Please note that all values here are machine-learned estimates of the indicated method's results, not actual calculations or measurements. Some random noise has been added.

Q: What is the estimated DFT-HSE06 complex binding energy for neutral defects (isolated defects minus complex) for Cd on a lattice site adjacent to Cu on a lattice site in Ge? A: 1.14 eV.
The table lists the estimated r2SCAN+rVV10 work of separation after relaxation for nickel(111) on hafnium silicate (100) (zircon type) with zirconium impurities at 6.4e14 cm⁻² trapped beneath the film (remark: this method failed a lab check: a work of adhesion's change between two substrates) as 1.7 J/m^2.
For the Au_Si–Re_Si pair in zinc-blende SiGe (F-43m, ordered alloy), the binding energy (positive if they attract) (between neutral defects) at the estimated DFT-HSE06 level of theory is 0.76 eV.
According to estimated DFT-HSE06, the binding energy (positive if they attract) (between neutral defects) for the (Mg_Ge–Ptᵢ) defect complex in diamond-cubic germanium equals 1.5 eV.
What does estimated DFT-HSE06 give for the interstitial binding energy (relative to the existing neutral cluster and a distant neutral interstitial, positive if bound) of interstitial tantalum attached to a vacancy with two Se on neighbouring lattice sites in diamond-cubic germanium? 2.3 eV.
Estimated DFT-HSE06 puts the E_bind for neutral defects (isolated defects minus complex) for the copper-fluorine pair (Cu_{Ge}–F_{i}) in α-germanium at 0.8 eV.
Note on titanium nitride (001) in contact with cobalt monosilicide (110) (FeSi type) across an interface containing oxygen impurities at 9.2e14 cm⁻² (remark: not checked against measurements): relaxed work of separation (impurity left on the energetically preferred surface) with estimated DFT-r2SCAN is 1.1 J/m^2.
If you need the E_bind for neutral defects (> 0 is attractive) for a complex of a C dopant on a P site and a Pt interstitial defect (C_{P}–Ptᵢ) in gallium phosphide (GaP), estimated DFT-HSE06 gives 1.6 eV.
Property: binding energy (positive if they attract) (between neutral defects); system: a F–Ta defect pair (F_{Si}–Ta_{i}) in zinc blende Si0.5Ge0.5 (chemically ordered alloy); estimated DFT-HSE06 value: 2.8 eV.
Using estimated DFT-HSE06, we find that the pairing energy (neutral defects, positive means attraction) for a pair made of substitutional Ta on the B site and substitutional F on the N site (Ta_B–F_N) in zinc-blende boron nitride is about 0.36 eV.
For the binding energy (positive if they attract) (between neutral defects) of a nearest-neighbor Cl_O–H_O pair in wurtzite BeO, estimated DFT-HSE06 yields 4.19 eV.
Entry for bismuth at a site normally held by Si at the junction of Ti2Pd and silicon(110) (remark: an idealized interface): estimated DFT-r2SCAN segregation energy (dopant energy at the best interface site minus that inside the semiconductor) = -1.7 eV.
